# ML estimates for possibly hypothetical materials

When an Al-on-Bi substitution in Bi2CaBa2 in No. 36 is calculated with ML-r2SCAN+rVV10 with HSE06 band edges (remark: further charges may be stable), the (0/+1) CTL above the VBM is 0.23 eV.
We ran ML-r2SCAN with HSE06 band edges on a Si vacancy in Ba2Si in No. 62 (remark: further charges may be stable) and found that its (0/+1) CTL above the VBM is 0.34 eV.
When Zr on Y's site in Dy3YBi12O24 in Ia-3 is calculated with ML-r2SCAN with HSE06 band edges (remark: further charges may be stable; 4f levels left out), the (0/+1) CTL above the VBM is 3.14 eV.
When an Os vacancy in OsFeMn2O6 in No. 146 is calculated with ML-r2SCAN with HSE06 band edges (remark: further charges may be stable), the (0/+1) CTL above the VBM is 0.62 eV.
When a Ge-on-Si antisite defect in SnGe5Si in No. 82 is calculated with ML-r2SCAN with HSE06 band edges (remark: further charges may be stable), the (0/+1) CTL above the VBM is 0.01 eV.
When a H interstitial defect in Zn3BaO4 in No. 8 is calculated with ML-HSE06 (remark: further charges may be stable), the (0/+1) CTL above the VBM is 2.79 eV.
We ran ML-HSE06 on In on Cd's site in CdZnGe2P4 in I-4 (remark: further charges may be stable) and found that its (0/+1) CTL above the VBM is 1.83 eV.
We ran ML-r2SCAN with HSE06 band edges on Bi vacancy in BiGa3N4 in Cm (remark: further charges may be stable) and found that its (0/+1) CTL above the VBM is 0.73 eV.